Estimates from a network trained on simulations for materials that may not exist

cubic PdAs2(110)/tetragonal ZnCN2(110) interface
functional: ML-r2SCAN+rVV10
remark: this method failed a lab check
work of separation: 0.57 J/m²

P-6m2 WC(10-10) on Fm-3m LiF(100), fit 2
functional: ML-r2SCAN+rVV10
remark: this method failed a lab check
work of separation: 0.37 J/m²

orthorhombic TaNi3(010)/tetragonal CuAl2(110) interface, lattice match 2
functional: ML-r2SCAN+rVV10
remark: this method failed a lab check
work of separation: 4.62 J/m²

hexagonal PdTe(10-10)/rhombohedral RbLuS2(0001) interface
functional: ML-r2SCAN+rVV10
remark: this method failed a lab check
work of separation: 0.40 J/m²

P21/c Ba3As14(011) on Cm AlGa3N4(010) [wurtzite (11-20)]
functional: ML-r2SCAN+rVV10
remark: this method failed a lab check
work of separation: 0.57 J/m²

cubic PrCd(100)/cubic Cu(111) interface
functional: ML-r2SCAN+rVV10
remark: this method failed a lab check
work of separation: 2.57 J/m²

orthorhombic PdSi(111)/hexagonal Ti(0001) interface
functional: ML-r2SCAN+rVV10
remark: this method failed a lab check
work of separation: 4.29 J/m²

Fd-3m SrPd2(110) on Fd-3m MgAl2O4(110)
functional: ML-r2SCAN+rVV10
remark: this method failed a lab check
work of separation: 1.66 J/m²

cubic Ag(111)/orthorhombic BiInO3(110) interface
functional: ML-r2SCAN+rVV10
remark: this method failed a lab check
work of separation: 0.77 J/m²

monoclinic Nb6C5(021)/orthorhombic Bi2Al4O9(001) interface
functional: ML-r2SCAN+rVV10
remark: this method failed a lab check
work of separation: 1.81 J/m²

trigonal Ag2F(10-10)/cubic InAs(110) interface
functional: ML-r2SCAN+rVV10
remark: this method failed a lab check
work of separation: 1.31 J/m²

P42/mnm GeO2(110) on C2/m Ga4GeO8(001)
functional: ML-r2SCAN+rVV10
remark: this method failed a lab check
work of separation: 1.41 J/m²

I-42d AgInS2(103) on R-3m DyCuO2(11-20)
functional: ML-r2SCAN+rVV10
remark: this method failed a lab check
work of separation: 1.12 J/m²

rhombohedral Pd20Te7(10-11)/cubic Bi2Ir2O7(111) interface
functional: ML-r2SCAN+rVV10
remark: this method failed a lab check
work of separation: 1.77 J/m²

R-3 ZnPdF6(0001) on P63/mmc Ti2AlN(0001)
functional: ML-r2SCAN+rVV10
remark: this method failed a lab check
work of separation: 6.54 J/m²

trigonal HfS2(0001)/orthorhombic NiB(110) interface
functional: ML-r2SCAN+rVV10
remark: this method failed a lab check
work of separation: 1.02 J/m²

cubic NbN(100)/rhombohedral Ca2AsI(10-14) interface
functional: ML-r2SCAN+rVV10
remark: this method failed a lab check
work of separation: 0.87 J/m²

rhombohedral KPrTe2(10-14)/orthorhombic GeS(100) interface
functional: ML-r2SCAN+rVV10
remark: this method failed a lab check
work of separation: 0.42 J/m²

cubic SrSe(100)/rhombohedral InF3(10-14) interface, lattice match 2
functional: ML-r2SCAN+rVV10
remark: this method failed a lab check
work of separation: 1.20 J/m²

cubic Au(110)/cubic CoAl2O4(110) interface
functional: ML-r2SCAN+rVV10
remark: this method failed a lab check
work of separation: 0.98 J/m²

rhombohedral TlBiS2(01-12)/cubic TiW(100) [bcc (100)] interface, lattice match 3
functional: ML-r2SCAN+rVV10
remark: this method failed a lab check
work of separation: 2.97 J/m²

cubic Ca(100)/orthorhombic Sn2S3(001) interface
functional: ML-r2SCAN+rVV10
remark: this method failed a lab check
work of separation: 3.14 J/m²

cubic Pd(111)/orthorhombic Rb2PtS2(001) interface
functional: ML-r2SCAN+rVV10
remark: this method failed a lab check
work of separation: 0.69 J/m²

P63/mmc Ti2AlN(0001) on I4/mmm Ba2SnO4(001)
functional: ML-r2SCAN+rVV10
remark: this method failed a lab check
work of separation: 1.35 J/m²